Rh2Sb contact to c-BN(110) by ML-r2SCAN with HSE06 band edges (remark: this method failed a lab check) -> n-SBH 2.97 eV
La10Co3Ni2Pd5C5 (space group Pmmm) by ML-r²SCAN -> formation energy -0.45 eV atom⁻¹
Ga5Cu15Si9B3 (space group C2/m) by ML-r²SCAN -> modulus of elasticity in shear 55 GPa
Si0.25Ge0.6875Sn0.0625/Sn0.09375Ge0.90625 on Si(001) by ML-HSE06 with spin–orbit coupling (remark: this method failed a lab check) -> conduction-band offset (Ge0.90625Sn0.09375 minus Si0.25Ge0.6875Sn0.0625) 0.04 eV